Surrogate-model predictions (not simulated directly):

At the ML-r2SCAN meta-GGA level, As2 O1 Ra2 Sr2 (space group C2/m) shows an elastic constant (C66) of 22.3 GPa.
At the ML-r2SCAN+rVV10 level, Ba1 Ga2 S2 Te2 (space group Cccm) shows an elastic constant (C66) of 17.4 GPa.
According to ML-r2SCAN meta-GGA, BaCu6As2 (space group P4/mmm) has an elastic constant (C66) of 6.2 GPa.
At the ML-r2SCAN meta-GGA level, Ho2SiRh3 (space group Cmmm) shows an elastic constant (C66) of 44.5 GPa.
According to ML-r2SCAN meta-GGA, TaRu2As (space group Pnma) has an elastic constant (C66) of 113.6 GPa.
According to ML-r2SCAN meta-GGA, Bi4 Nb1 (space group C2/m) has an elastic constant (C66) of 17.6 GPa.
According to ML-r2SCAN meta-GGA, Au2 Ba1 O16 S4 (space group C2/m) has an elastic constant (C66) of 11.0 GPa.
According to ML-r2SCAN meta-GGA, Mg2 Zn1 Zr3 (space group P4/mmm) has an elastic constant (C66) of 41.6 GPa.
According to ML-r2SCAN meta-GGA, Mo7 Zr1 (space group P4/mmm) has an elastic constant (C66) of 87.4 GPa.
At the ML-r2SCAN meta-GGA level, Ru10 Sc1 Si2 (space group Immm) shows an elastic constant (C66) of 107.6 GPa.
At the ML-r2SCAN+rVV10 level, Pu1 Rb1 Se1 (space group P4/nmm) shows an elastic constant (C66) of 24.7 GPa.
According to ML-r2SCAN meta-GGA, CSi2Ga2 (space group Cmcm) has an elastic constant (C66) of 67.1 GPa.
According to ML-r2SCAN+U, Hg6 Mn3 O14 Ru1 (space group Amm2) has an elastic constant (C66) of 49.3 GPa.
At the ML-r2SCAN meta-GGA level, Y2 Zn3 Zr3 (space group Pmm2) shows an elastic constant (C66) of 54.5 GPa.
At the ML-r2SCAN+rVV10 level, Ca5 Mg1 Te6 (space group C2/m) shows an elastic constant (C66) of 27.5 GPa.
At the ML-r2SCAN+rVV10 level, Ag3 Nb1 S2 Se2 (space group Cmm2) shows an elastic constant (C66) of 12.3 GPa.
According to ML-r2SCAN meta-GGA, In4SnO8 (space group C2/m) has an elastic constant (C66) of 54.9 GPa.
According to ML-r2SCAN meta-GGA, Er1 Ir1 Si1 (space group Pnma) has an elastic constant (C66) of 88.8 GPa.
At the ML-r2SCAN meta-GGA level, Ag2 C1 Fe1 S4 (space group Pc) shows an elastic constant (C66) of 14.8 GPa.
At the ML-r2SCAN meta-GGA level, Bi1 Pd5 Si1 (space group P4/mmm) shows an elastic constant (C66) of 65.9 GPa.
At the ML-r2SCAN meta-GGA level, ZrAuCu (space group Cmcm) shows an elastic constant (C66) of 66.4 GPa.
According to ML-r2SCAN+rVV10 and r2SCAN, Al1 Ba2 La1 S5 (space group Cmc2₁) has an elastic constant (C66) of 26.7 GPa.
At the ML-r2SCAN meta-GGA level, Au3 La4 Pd1 (space group Pmm2) shows an elastic constant (C66) of 22.1 GPa.
According to ML-r2SCAN meta-GGA, Ir2 Mg1 Zn3 (space group P2₁/m) has an elastic constant (C66) of 64.4 GPa.